Estimates, from a fitted model

For each compound: ML-estimated bandgap [eV]; ML-estimated thermal conductivity [W/(m K)]; ML-estimated fusion temperature [K]; ML-estimated atomic volume [Å³]; ML-estimated Debye temperature [K]
Dy₀.₆₂Bi₀.₃₈CoO₃ = 1.18 2.41 1706 11.0 423
La₂BaSiS₆ = 3.15 0.87 1729 25 277
Zn10SiAs8 = 1.13 2.34 1301 20 279
Al3Pb10Br3O13 = 3.22 1.19 1135 19.7 185
Pt₃CaTl₄O₁₀ = 1.55 1.79 1215 15.2 213
Rb2NaBiCl6 = 3.19 0.51 844 31 179
Rb₃As₀.₉P₀.₁ (P6₃/mmc) = 0.74 0.64 889 43 136
RbPS₆ = 2.85 1.03 648 26 194
AgCl₀.₉₇F₀.₀₃ = 3.22 0.72 692 21 154
BiBaNO = 1.25 1.78 1234 21 196
AgGaO₁.₇₇Se₀.₂₃ = 1.98 1.46 1426 13.9 294
K4Zn0.96Mg0.04P2 = 1.60 1.53 982 34 215
CuAlTe₂IO₆ = 2.77 1.53 1046 16.5 267
Si₄Se₉ = 1.74 4.04 879 28 154
Bi₂SeCl₂O₁₁ = 4.30 1.01 694 15.0 232
Na5Mo8PH6O32 = 3.57 1.78 845 13.1 341
SnMgSb₂ (I-42d) = 0.70 3.96 780 34 218
K₂Pd₃S₀.₀₂Se₃.₉₈ (Fddd) = 1.33 1.38 1003 25 153
CoNa₂Se₂ = 1.65 1.78 1050 23 213
LiAl0.82Ga0.18Te2 = 2.57 3.45 1053 29 200
AgAlSi₃S₈ = 3.48 1.10 1059 23 280
Pd0.0552Mn0.8648Al2O4 = 3.98 8.7 2045 9.9 692
Ga₁.₄P₀.₆Se₀.₀₁₅ = 1.13 3.39 861 19.9 329
PbS₀.₉₅Se₀.₀₅ = 0.45 1.60 1326 26 189